Rough figures, taken from calculations and perturbed at random

α-quartz SiO2, complex of As on the Si site and a S atom occupying an O site by approximate HSE06 => binding energy (positive if they attract) (As_Si(+1) + S_O(0) → As_Si–S_O(+1)) 0.88 eV
HfZrO4 (Pc), Ti on the Hf sublattice immediately neighbouring Al substituting for Zr, an ordered alloy by approximate HSE06 => binding energy for Al_Zr(-1) + Ti_Hf(0) → Al_Zr–Ti_Hf(-1) 0.11 eV
monoclinic HfO2, 1NN complex of a single O vacancy with the Ca-on-Hf substitution by approximate HSE06 => fixed-charge binding energy (q = -2) 0.19 eV
cubic BN, S_N-Si_B complex by approximate HSE06 => energy released by the reaction S_N(+1) + Si_B(-1) → S_N–Si_B(0) 0.05 eV
wurtzite GaN, 1NN complex of a single Mg atom replacing Ga with Al occupying one Ga site by approximate HSE06 => pair binding energy at total charge 0 0.2 eV
silicon, single O interstitial as a nearest neighbour of one In atom in place of a host Si atom by approximate HSE06 => stabilization energy of the pair in In_Si(-1) + O_i(0) → In_Si–O_i(-1) -0.38 eV
β-Ga2O3, 1NN complex of one N atom in place of a host O atom with the Ge-on-Ga substitution by approximate HSE06 (remark: the host may rearrange around Ge_Ga–N_O(+3)) => complex binding energy, Ge_Ga(+1) + N_O(+2) → Ge_Ga–N_O(+3) -1.43 eV